Estimates for ideal, clean interfaces

{"formula": "cubic YZn(100) on top of rhombohedral Sb2TeSe2(0001)", "xc": "ML-estimated r2SCAN+rVV10", "remark": "this method failed a lab check: work of separation", "work of separation [J/m²]": 2.48}
{"formula": "P63/mmc Be(0001) on P4/mbm Mo3B2(100)", "xc": "ML-estimated r2SCAN+rVV10", "work of separation [J/m²]": 4.04}
{"formula": "Pm-3m YB6(110) on Pnma Ca2SiO4(100)", "xc": "ML-estimated r2SCAN+rVV10", "remark": "this method failed a lab check: work of separation", "work of separation [J/m²]": 1.68}
{"formula": "cubic BaSnO3(100) on top of half-Heusler DyNiSb(100)", "xc": "ML-estimated r2SCAN+rVV10", "work of separation [J/m²]": 2.24}